Al3Te5 [P1]
functional: ML-r2SCAN
bulk modulus: 20.0 GPa

Co2InLa2 [Cmmm]
functional: ML-r2SCAN
bulk modulus: 57 GPa

Nb3Ir on Si(110), with segregated F
functional: ML-r2SCAN with HSE06 band edges
remark: this method failed a lab check
electron barrier: 0.43 eV

Ni7W4Y [P4/mmm]
functional: ML-r2SCAN
formation energy: -0.08 eV/atom